Estimated by a model fitted to DFT

{"compound": "cubic Laves phase NdPt2(110)/tetragonal Hf3Te2(001)", "method": "ML-estimated r²SCAN+rVV10", "work per unit area to separate the interface into two free surfaces [J/m^2]": 1.09}
{"compound": "Im-3m Ta(110) on P4/mmm SrNb4O6(001)", "method": "ML-estimated r²SCAN+rVV10", "work per unit area to separate the interface into two free surfaces [J/m^2]": 2.17}
{"compound": "Ir(111) on ZrO2-ended BaZrO3(001) (cubic perovskite structure)", "method": "ML-estimated r²SCAN+rVV10", "remark": "this method failed a lab check: a work of adhesion's change between two substrates", "reversible work per unit area to separate the interface into two free surfaces [J/m^2]": 1.32}
{"compound": "γ′-Cu3Al(001)/hexagonal LiPd(0001)", "method": "ML-estimated r²SCAN+rVV10", "work per unit area to separate the interface into two free surfaces [J/m^2]": 3.01}
{"compound": "fcc platinum(110)/orthorhombic lead zirconate (100)", "method": "ML-estimated r²SCAN+rVV10", "remark": "this method failed a lab check: work of separation", "work per unit area to separate the interface into two free surfaces [J/m^2]": 1.32}
{"compound": "cubic zinc selenide (111)A/trigonal samarium oxysulfide (0001)", "method": "ML-estimated r²SCAN+rVV10", "work per unit area to separate the interface into two free surfaces [J/m^2]": 0.62}
{"compound": "hexagonal tungsten carbide (11-20)/α2-Ti3Al(0001)", "method": "ML-estimated r²SCAN+rVV10", "work per unit area to separate the interface into two free surfaces [J/m^2]": 5.92}
{"compound": "L10 platinum manganese (110)/tetragonal TiAlN2(110) [rock salt (100)]", "method": "ML-estimated r²SCAN+rVV10", "work per unit area to separate the interface into two free surfaces [J/m^2]": 2.04}
{"compound": "cubic ZrMo2(111)/cubic ScPt3(111)", "method": "ML-estimated r²SCAN+rVV10", "work per unit area to separate the interface into two free surfaces [J/m^2]": 4.94}
{"compound": "cubic gallium arsenide (110)/orthorhombic iron diselenide (010)", "method": "ML-estimated r²SCAN+rVV10", "work per unit area to separate the interface into two free surfaces [J/m^2]": 0.56}
{"compound": "tetragonal potassium tetrachloropalladate(II) (100)/rhombohedral KLaTe2(0001)", "method": "ML-estimated r²SCAN+rVV10", "work per unit area to separate the interface into two free surfaces [J/m^2]": 0.61}
{"compound": "body-centered tetragonal indium(001)/cubic Pd3Sn(111)", "method": "ML-estimated r²SCAN+rVV10", "work per unit area to separate the interface into two free surfaces [J/m^2]": 2.32}
{"compound": "L10 platinum manganese (001)/CsCl-type TbZn(100)", "method": "ML-estimated r²SCAN+rVV10", "work per unit area to separate the interface into two free surfaces [J/m^2]": 3.15}
{"compound": "trigonal Zr5Te6(10-11)/bcc sodium(110)", "method": "ML-estimated r²SCAN+rVV10", "work per unit area to separate the interface into two free surfaces [J/m^2]": 0.75}
{"compound": "cubic gallium antimonide (100)/tetragonal thorium oxysulfide (001)", "method": "ML-estimated r²SCAN+rVV10", "work per unit area to separate the interface into two free surfaces [J/m^2]": 0.4}
{"compound": "cubic AuZn(111)/cubic TiIr3(110)", "method": "ML-estimated r²SCAN+rVV10", "work per unit area to separate the interface into two free surfaces [J/m^2]": 4.11}